Estimated by a model fitted to DFT

We ran ML-estimated r2SCAN+rVV10 on Nb₃Pt (110) (Pm3̄n) deposited on Ti₃Se₄ (101̄0) (P6₃/m) and found that its ideal work of separation (W_sep) is 2.53 J m⁻². When Pm-3m HfRu(100) on Pnnm CuSe2(001) is calculated with ML-estimated r2SCAN+rVV10, the ideal work of separation (W_sep) is 3.8 J m⁻². We ran ML-estimated r2SCAN+rVV10 on Im-3m Mo(110) on I4/mmm MoSi2(110) and found that its ideal work of separation (W_sep) is 4.86 J m⁻². We ran ML-estimated r2SCAN+rVV10 on P3121 Te(10-10) on I41/amd ZrSiO4(100) and found that its ideal work of separation (W_sep) is 0.33 J m⁻². When TaNi₃ (001) (Pmmn) deposited on YSF (0001) (P6₃/mmc) is calculated with ML-estimated r2SCAN+rVV10 (remark: this method failed a lab check: work of separation), the ideal work of separation (W_sep) is 0.71 J m⁻². When PaIr₃ (111) (Pm3̄m) deposited on Sn (110) (I4₁/amd) is calculated with ML-estimated r2SCAN+rVV10, the ideal work of separation (W_sep) is 2.94 J m⁻². When the VC (001)/La (111) interface is calculated with ML-estimated r2SCAN+rVV10 (remark: this method has passed no lab check, and failed one on pairs that react), the separation work is 2.49 J m⁻². We ran ML-estimated r2SCAN+rVV10 on WB (001) (I4₁/amd) deposited on Cu₁₅Si₄ (100) (I4̄3d) and found that its ideal work of separation (W_sep) is 3.62 J m⁻². When CuAu₃ (111) (Pm3̄m) deposited on Co₂MnSi (110) (Fm3̄m) is calculated with ML-estimated r2SCAN+rVV10, the ideal work of separation (W_sep) is 2.92 J m⁻². When Pt (111) (Fm3̄m) deposited on Ni₃Se₂ (011̄2) (R32) is calculated with ML-estimated r2SCAN+rVV10, the ideal work of separation (W_sep) is 2.07 J m⁻². When LiPd (101̄0) (P6̄m2) deposited on CuSe₂ (010) (Pnnm) is calculated with ML-estimated r2SCAN+rVV10, the ideal work of separation (W_sep) is 1.76 J m⁻². We ran ML-estimated r2SCAN+rVV10 on P63/mmc AuSn(0001) on R-3m RbNdSe2(0001) (remark: this method failed a lab check: work of separation) and found that its ideal work of separation (W_sep) is 0.69 J m⁻². We ran ML-estimated r2SCAN+rVV10 on R-3c IrF3(0001) on Pn-3m SiC2N4(111) and found that its ideal work of separation (W_sep) is 1.57 J m⁻². We ran ML-estimated r2SCAN+rVV10 on Ru (101̄0) (P6₃/mmc) deposited on TaRu (110) (P4/mmm) and found that its ideal work of separation (W_sep) is 5.81 J m⁻². We ran ML-estimated r2SCAN+rVV10 on Fm-3m YSb(100) on Pnnm CrB4(100) and found that its ideal work of separation (W_sep) is 2.59 J m⁻². When Mg₃Nb₆O₁₁ (0001) (P3̄m1) deposited on Al₅C₃N (0001) (P6₃/mmc) is calculated with ML-estimated r2SCAN+rVV10, the ideal work of separation (W_sep) is 1.28 J m⁻². We ran ML-estimated r2SCAN+rVV10 on ZrMo₂O₈ (001) (C2/c) deposited on PdSe₂ (001) (Pbca) and found that its ideal work of separation (W_sep) is 0.28 J m⁻². We ran ML-estimated r2SCAN+rVV10 on SrPd₅ (0001) (P6/mmm) deposited on CuAl₂ (110) (I4/mcm) and found that its ideal work of separation (W_sep) is 4.18 J m⁻². We ran ML-estimated r2SCAN+rVV10 on Pm-3m YPd3(111) on P63mc MoN(11-20) and found that its ideal work of separation (W_sep) is 3.48 J m⁻². We ran ML-estimated r2SCAN+rVV10 on PtGeSe (010) (Pca2₁) deposited on Cu₂CdSnTe₄ (001) (I4̄2m) and found that its ideal work of separation (W_sep) is 0.76 J m⁻². When Pnma TiB(001) on C2/m Ni3Sn4(001) is calculated with ML-estimated r2SCAN+rVV10, the ideal work of separation (W_sep) is 3.39 J m⁻². When Nb₄O₅ (100) (P4₂/nmc) deposited on GaAs (110) (F4̄3m) is calculated with ML-estimated r2SCAN+rVV10 (remark: this method failed a lab check: work of separation), the ideal work of separation (W_sep) is 2.03 J m⁻². We ran ML-estimated r2SCAN+rVV10 on the LaScO₃ (100)/CuZn (110) interface (remark: this method failed a lab check: a work of adhesion's change between two substrates) and found that its separation work is 1.06 J m⁻². When BiInO₃ (100) (Pna2₁) deposited on K₂Te (110) (Fm3̄m) is calculated with ML-estimated r2SCAN+rVV10, the ideal work of separation (W_sep) is 0.85 J m⁻².